Predictions of a model fitted to DFT for known or invented materials (not simulated directly):

1. V₃B₂/α-Ga₂O₃ (112̄0) Schottky contact: ML-r²SCAN with HSE06 band edges (remark: this method failed a lab check) Schottky barrier Φ_n 0.27 eV